Calculated results with some random noise added

- o-HfO2 (Pca21), La_Hf-V_O complex: approximate HSE06 +1/0 level, VBM-referenced 4.44 eV